# Approximate values from a learned model (not calculations)

ML-r2SCAN run on glassy Si₀.₇₇Al₀.₁₄Zr₀.₀₉O₁.₉₃ (remark: a learned potential made the glass) finished: DC dielectric constant = 4.81
ML-r2SCAN run on glassy Hf₀.₃₉Si₀.₂₇B₀.₂Y₀.₁₄O₁.₈₃ (remark: a learned potential made the glass) finished: DC dielectric constant = 10.8
ML-r2SCAN run on amorphous Ta11As21Ga14Se54 (remark: a learned potential made the glass) finished: DC dielectric constant = 13.8
ML-r2SCAN run on glassy Te₀.₉B₀.₁O₁.₉₅ (remark: a learned potential made the glass) finished: DC dielectric constant = 22.4
ML-r2SCAN run on amorphous Fe53Y47 oxide (remark: a learned potential made the glass) finished: DC dielectric constant = 17.4
ML-r2SCAN run on glassy Si₀.₆₁Al₀.₃₄B₀.₀₅O₁.₈₀₅ (remark: a learned potential made the glass) finished: DC dielectric constant = 4.76
ML-r2SCAN run on glassy Zn₀.₅₈Ge₀.₂₃W₀.₁₆Te₀.₀₃O₁.₅₈ (remark: a learned potential made the glass) finished: DC dielectric constant = 11.7
ML-r2SCAN run on glassy silicon tantalum oxynitride (Ta/(Si+Ta) = 0.1, N/(N+O) = 0.34) (remark: a learned potential made the glass) finished: DC dielectric constant = 6.40
ML-r2SCAN run on glassy Sn₀.₉₁Al₀.₀₉O₁.₉₆ (remark: a learned potential made the glass) finished: DC dielectric constant = 14.3
ML-r2SCAN run on amorphous Al34Ta35Zr31 oxide (remark: a learned potential made the glass) finished: DC dielectric constant = 16.4
ML-r2SCAN run on non-crystalline Al2O3-doped WO3 (10.5 mol% Al2O3) (remark: a learned potential made the glass) finished: DC dielectric constant = 8.8
ML-r2SCAN run on glassy Al₀.₆₇Ca₀.₃₃O₁.₃₃₅ (remark: a learned potential made the glass) finished: DC dielectric constant = 9.7